Properties predicted by machine learning (not first-principles results)

* tetragonal CaV2O4 in I41/a, migration of the Ca interstitial, ion charge: 2, path: the easiest: ML-r2SCAN+U on a learned potential's paths migration barrier E_m 0.32 eV
* Sn(100) contact to GeSe monolayer: ML-r2SCAN+rVV10 with HSE06 band edges (remark: this method failed a lab check) n-type Schottky barrier 0.90 eV
* cubic CoNbLa2Te4 in Fd-3m: ML-r2SCAN+rVV10 predicted bandgap energy 0.00 eV
* Fm-3m Au(100) on P4/mbm KAlF4(102), fit 3: ML-r2SCAN+rVV10 with HSE06 band edges (remark: this method failed a lab check) n-type Schottky barrier 3.86 eV
* ScSi(001) (Cmcm)/SrAl4O7(110) (C2/c) interface, lattice match 2: ML-r2SCAN+rVV10 (remark: this method failed a lab check) work of interfacial separation 1.67 J/m2
* Bi2O3(010) (P21/c)/SrTiO3(110) (Pm-3m) interface, lattice match 2: ML-r2SCAN+rVV10 (remark: this method failed a lab check) work of interfacial separation 0.79 J/m2
* NiSi2/GaN(0001) metal-semiconductor junction: ML-r2SCAN interface energy E_int 1.21 J/m2
* amorphous Ni62Pb20Zr18 oxynitride with 50% N: ML-r2SCAN with HSE06's shift (remark: a learned potential made the glass; this method failed a lab check) predicted optical gap E_opt from Tauc extrapolation 2.50 eV
* Ni78Si8Zr14 amorphous alloy: ML-r2SCAN (remark: a learned potential made the glass) mass density (ρ) 8.34 g/cc
* stack with a mixed oxide of europium (75%) and strontium (25%) between amorphous SiO2 and amorphous HfO2: ML-r2SCAN (remark: a learned potential made the glass; this method failed a lab check; the HfO2 is largely crystalline) V_th shift -0.622 V
* triclinic C15H17Br3OS in P-1: ML-r2SCAN+rVV10 hole eff. mass 8.6 m_0
* R-3m AgInO2(01-12) on I4/mmm Ca4As2O(001): ML-r2SCAN+rVV10 with HSE06 band edges valence-band edge of AgInO2 above that of Ca4As2O -1.51 eV
* trigonal LaY2Hf2ZrNi3 in P-31m, interchange of one Y atom and one Ni atom, charge: 0: ML-r2SCAN formation energy of a pair of neighbouring anti-site defects 2.30 eV
* monoclinic Sr5Pr2O10 in Cc: ML-r2SCAN ε_s 16.6
* rhombohedral CsTaMoN4 in R-3m, (0001)-oriented surface: ML-r2SCAN+rVV10 E_vac − E_VBM 3.65 eV
* Ag(111) on Ti-ended CaTiO3(010) (orthorhombic perovskite structure): ML-r2SCAN+rVV10 (remark: this method failed a lab check) work of separation (WoS) 0.83 J/m2
* orthorhombic ScGe3N5 in Pbca, interchange of one Sc atom and one Ge atom, charge: 0: ML-r2SCAN formation energy of a pair of neighbouring anti-site defects 2.56 eV
* monoclinic SrCd10S7O4 in P21/c: ML-HSE06 predicted bandgap energy 1.77 eV
* a-Nb2O5-La2O3-BaO (36.8 mol% Nb2O5 and 23.2 mol% La2O3, balance BaO): ML-r2SCAN+rVV10 (remark: a learned potential made the glass) mass density (ρ) 5.27 g/cc
* amorphous Zr0.9P0.1O2.05–GaN interface: ML-r2SCAN with hybrid band edges (remark: a learned potential made the glass; this method failed a lab check) conduction band discontinuity (Zr0.9P0.1O2.05 minus GaN) 1.60 eV
* Hg2NbO2(TeO3)2Cl in P21, (10-2) surface, from the bulk band edges: ML-HSE06 E_vac − E_VBM 7.78 eV
* a-Al0.76La0.24O1.5: ML-r2SCAN (remark: a learned potential made the glass) zero-frequency dielectric constant 12.6
* LaY6Ti7N14 in Fm-3m, (111) surface: ML-r2SCAN WF 3.11 eV
* orthorhombic V6FeCu5 in Immm: ML-r2SCAN plasma frequency ω_p 2.90 eV